Formula & Method & Remark & Material density [g/cc] \\
\hline
a-Ga$_{22}$Ge$_{16}$Te$_{37}$Se$_{25}$ & ML-r2SCAN+rVV10 & a learned potential made the glass & 5.1 \\
amorphous Zn76Zr24 oxide & ML-r2SCAN+rVV10 & a learned potential made the glass & 5.5 \\